Estimates for ideal, clean interfaces

HgPo (100) grown on Na2PtO2 (010)
functional: ML-r²SCAN+rVV10
remark: this method failed a lab check: work of separation
separation work: 0.9 J m⁻²

PtTe2 (0001) grown on CoSi (111)
functional: ML-r²SCAN+rVV10
separation work: 1.7 J m⁻²

BaMg2As2 (0001) grown on hexagonal Si3N4 (10-10)
functional: ML-r²SCAN+rVV10
separation work: 2.1 J m⁻²

As (0001) grown on CaO (100)
functional: ML-r²SCAN+rVV10
remark: this method failed a lab check: work of separation
separation work: 0.5 J m⁻²

TiAl(101) on O-ended PtCoO2(0001) (delafossite structure)
functional: ML-r²SCAN+rVV10
remark: this method has passed no lab check, and failed one on pairs that react
ideal work of separation (W_sep): 4.7 J m⁻²

HfGe2 (010) grown on Pt2Si (101)
functional: ML-r²SCAN+rVV10
separation work: 3.2 J m⁻²

hexagonal Co (0001) grown on Na3As (10-10)
functional: ML-r²SCAN+rVV10
remark: this method failed a lab check: work of separation
separation work: 1.1 J m⁻²

Fd-3m CoAl2O4(100) on P42/nmc Zn3P2(001)
functional: ML-r²SCAN+rVV10
separation work: 1.3 J m⁻²

TiTe2 (0001) grown on YAg (111)
functional: ML-r²SCAN+rVV10
separation work: 1.6 J m⁻²

ZrSiO4 (100)/CuAu (101) interface
functional: ML-r²SCAN+rVV10
remark: this method failed a lab check: a work of adhesion's change between two substrates
ideal work of separation (W_sep): 0.7 J m⁻²

Pm-3n W(110) on F-43m VFeSb(110)
functional: ML-r²SCAN+rVV10
remark: this method failed a lab check: work of separation
separation work: 4.2 J m⁻²

Cmcm YGe3(010) on R-3m NaHoS2(10-14)
functional: ML-r²SCAN+rVV10
remark: this method failed a lab check: work of separation
separation work: 1.5 J m⁻²

YMg (100) grown on TaN (10-11) (P-6m2)
functional: ML-r²SCAN+rVV10
separation work: 3.3 J m⁻²

BaZnO2 (10-12) grown on PbS (100)
functional: ML-r²SCAN+rVV10
separation work: 1.1 J m⁻²

I-4 ZnIn2Te4(001) on F-43m YNiSb(100)
functional: ML-r²SCAN+rVV10
separation work: 1.8 J m⁻²

C2/m Hf2Te(100) on Fm-3m TaN(100)
functional: ML-r²SCAN+rVV10
separation work: 2 J m⁻²

Al (111) grown on CaTiO3 (100)
functional: ML-r²SCAN+rVV10
remark: this method failed a lab check: work of separation
separation work: 1.1 J m⁻²

YPt3 (110) grown on TaSe3 (001)
functional: ML-r²SCAN+rVV10
separation work: 2.1 J m⁻²

ZrGe (001) grown on hexagonal GaN (10-10)
functional: ML-r²SCAN+rVV10
remark: this method failed a lab check: work of separation
separation work: 1.8 J m⁻²

NbTe2 (20-1) grown on Sr3V2O8 (0001)
functional: ML-r²SCAN+rVV10
remark: this method failed a lab check: work of separation
separation work: 0.4 J m⁻²

Li (110) grown on SrAg5 (11-21)
functional: ML-r²SCAN+rVV10
separation work: 1.5 J m⁻²

Co2AlSi2 (01-11) grown on ScGe (010)
functional: ML-r²SCAN+rVV10
separation work: 2.4 J m⁻²

Co2MnGa (100) grown on HgCdTe2 (001) [zincblende (100)]
functional: ML-r²SCAN+rVV10
remark: this method failed a lab check: work of separation
separation work: 1.8 J m⁻²

Ni3P (110) grown on Au (111)
functional: ML-r²SCAN+rVV10
separation work: 2.2 J m⁻²